Estimates, from a fitted model

# ML-estimated direct energy gap [eV]; ML-estimated band gap [electron volts]; ML-estimated temperature of fusion [kelvins]; ML-estimated atomic volume [Å³]
ZnAl1.3Ga0.7O4 | 6.1, 5.75, 2040, 9.79
Zn3In2Te6 | 1.5, 1.63, 1133, 31.0
Sr0.25Mn0.005Fe0.75Ti0.995O3 | 1.9, 1.53, 1770, 10.60
Sn0.92In0.08S | 1.3, 1.09, 993, 24.8
CeSbO2Cl2 | 2.7, 2.79, 1128, 19.83
ScGaO3 | 5.6, 4.93, 2205, 10.99
Rb2In2SeS3 | 3.3, 2.96, 1140, 30.3
MgSe2O5 | 4.6, 4.44, 922, 13.51
Cs2AgSbCl5.73I0.27 (Fm-3m) | 3.0, 2.68, 742, 31.6
Li3La3N4 | 1.8, 1.63, 1489, 15.32
Cd2MgZnSe4 | 2.5, 2.45, 1412, 26.1
Zn0.8Sn0.2Se | 2.1, 2.03, 1274, 24.3
K5ReN4 | 3.1, 2.19, 981, 21.2
GeS0.81Se0.19 | 1.5, 1.46, 872, 21.0
InAs5Te6 | 0.44, 0.70, 708, 27.7
CuNb2PS10 | 1.7, 1.49, 949, 22.6
Te0.1Pd0.97S1.9 | 1.3, 0.89, 977, 19.66
ordered Ba0.5Ca0.5Se | 3.8, 3.58, 2024, 30.9
Ge0.82In0.18S | 1.9, 1.68, 899, 22.0
YZn9N7 | 1.9, 1.76, 1667, 11.89
Cs2AgBiBr1.13I4.87 | 2.1, 1.99, 794, 42.0
BaBe2P2 | 1.3, 1.17, 1914, 18.29
cubic Ba2GdNbS6 (Fm-3m) | 1.9, 1.55, 1772, 24.9
Na9Si3S3N5 | 3.7, 3.08, 1210, 16.02